Estimates for ideal, clean interfaces

HoHg(100) [Pm-3m] on a ScN(100) [Fm-3m] substrate / ML-r2SCAN+rVV10 (remark: this method failed a lab check: work of separation) / work of separation (WoS): 1.93 J/m^2
NbN(10-11) [P-6m2] on a NbIr(101) [P4/mmm] substrate / ML-r2SCAN+rVV10 / work of separation (WoS): 3.97 J/m^2
Cu3Sn(100) [Pmmn] on a PbI2(0001) [P63mc] [4H polytype] substrate / ML-r2SCAN+rVV10 (remark: this method failed a lab check: work of separation) / work of separation (WoS): 0.25 J/m^2
Ru5Si3(010) [Pbam] on an YH2(111) [Fm-3m] substrate / ML-r2SCAN+rVV10 / work of separation (WoS): 2.58 J/m^2
K2S(110) [Fm-3m] on a Cs2ZrCl6(110) [Fm-3m] substrate / ML-r2SCAN+rVV10 / work of separation (WoS): 0.23 J/m^2
Hf2S(10-10) [P63/mmc] on an InGaO3(0001) [P63/mmc] substrate / ML-r2SCAN+rVV10 (remark: this method failed a lab check: work of separation) / work of separation (WoS): 2.68 J/m^2
Pt2Ge3(001) [Pnma] on a Bi2O2Se(112) [I4/mmm] substrate / ML-r2SCAN+rVV10 (remark: this method failed a lab check: work of separation) / work of separation (WoS): 1.18 J/m^2
RuAl(100) [Pm-3m] on a Cu2CdSiTe4(110) [I-42m] substrate / ML-r2SCAN+rVV10 (remark: this method failed a lab check: work of separation) / work of separation (WoS): 3.4 J/m^2
ScPt(111) [Pm-3m] on a MnIr(110) [P4/mmm] substrate / ML-r2SCAN+rVV10 / work of separation (WoS): 3.72 J/m^2
Ac(110) [Fm-3m] on a Ti3Al(20-21) [P63/mmc] substrate / ML-r2SCAN+rVV10 / work of separation (WoS): 2.08 J/m^2
CuPN2(110) [I-42d] on an YCuS2(100) [Pnma] substrate / ML-r2SCAN+rVV10 / work of separation (WoS): 1.22 J/m^2
Ta2B(001) [I4/mcm] on an In4Se3(010) [Pnnm] substrate / ML-r2SCAN+rVV10 (remark: this method failed a lab check: work of separation) / work of separation (WoS): 1.9 J/m^2
Pbam Ti9Se2(010) on C2/m Nb2Se(001) / ML-r2SCAN+rVV10 / work of separation (WoS): 1.79 J/m^2
Os(0001) coating on V-terminated V3Si(001) / ML-r2SCAN+rVV10 (remark: this method has passed no lab check, and failed one on pairs that react) / interfacial cleavage energy: 5.12 J/m^2
P6/mmm LaCu2(10-11) on I4mm Pb2ZrTiO6(110) [perovskite (100)] / ML-r2SCAN+rVV10 (remark: this method failed a lab check: work of separation) / work of separation (WoS): 1.84 J/m^2
CaBr2(110) [Pnnm] on a ScPdSb(110) [F-43m] substrate / ML-r2SCAN+rVV10 / work of separation (WoS): 0.64 J/m^2